# Machine-learning estimates for possibly hypothetical materials (not calculations)

We ran ML-r2SCAN+D4 on SbOI (Pnma) and found that its volume is 25.6 Å³/atom.
We ran ML-r2SCAN+rVV10 on BiAu4Ba2Sb3 (P-4m2) and found that its permittivity at 633 nm (ε2) is 17.2.